Estimated by a model fitted to DFT

Compound	Method	Work of separation [J/m²]
I4/mcm Ta2Ni(101) on R-3m Ti5Al2C3(0001)	surrogate r2SCAN+rVV10	4.31